Predictions of a model fitted to DFT for known or invented materials (not first-principles results).

Task: estimate the ML-r2SCAN+rVV10 result for Mn2Ga2S5 in No. 164.
Answer: bulk modulus B0 45.5 GPa

Q: What does ML-r2SCAN+rVV10 give for P-6m2 MoC(11-20) on P21/m HfS3(001) (remark: this method failed a lab check)?
A: The ideal work of separation is 1.69 J/m^2.

Task: estimate the ML-r2SCAN+U and HSE06 result for Ca4Co3O9 in P321.
Answer: clamped-ion dielectric permittivity ε(∞) 4.82

Task: estimate the ML-DFT (r2SCAN) result for VCoAgPt in No. 12.
Answer: modulus of rigidity 65 GPa

Task: estimate the ML-DFT (r2SCAN) result for TaW3Ni4 in Pmm2.
Answer: modulus of rigidity 105 GPa

Q: What does ML-DFT (r2SCAN) give for IrGa2Ge in No. 63?
A: The predicted band gap Eg is 0.00 eV.

Q: What does ML-DFT (r2SCAN) give for the Ag–Cu exchange defect in AgCu2PS4 in No. 31 (charge: 0)?
A: The swap energy ΔE_swap for two nearby atoms is 0.27 eV.

Task: estimate the ML-r2SCAN+U result for Sc4MnFe2RhO12 in No. 73.
Answer: bulk modulus B0 192 GPa

Q: What does ML-hybrid DFT (HSE06) give for Te on As's site in LaAs2 in P21/c (remark: further charges may be stable)?
A: The acceptor level (0/1−) above Ev is 0.31 eV.

Task: estimate the ML-hybrid DFT (HSE06) result for the point defect Sn(In) in ordered InAs0.5P0.5 in No. 160 (remark: further charges may be stable).
Answer: donor level (1+/0) above Ev 0.84 eV

Task: estimate the ML-r2SCAN+rVV10 result for the cubic ScAl3(110)/pyrochlore-type La2Zr2O7(110) interface (remark: this method failed a lab check).
Answer: ideal work of separation 1.09 J/m^2

Q: What does ML-r2SCAN+rVV10 give for amorphous In66As17Te17 (remark: a learned potential made the glass)?
A: The elastic modulus is 39.0 GPa.